Formula  Symmetry  Theory  Remark  Result
Ba3Ca9Ge4O4  P212121  ML-HSE06 with spin-orbit coupling where it matters, over all directions  -  electron effective mass 0.3 electron masses
1L-ZrNCl contacted by Cu(100)  -  ML-r2SCAN+rVV10 with HSE06 band edges  this method failed a lab check  electron barrier 0.1 eV
amorphous 38.7Al$_2$O$_3$·22.6Y$_2$O$_3$·38.7SiO$_2$  -  ML-r2SCAN+rVV10  a learned potential made the glass  Young's modulus 111 GPa
N2TeSi2  C2/c  ML-HSE06  -  estimated band gap 2.2 eV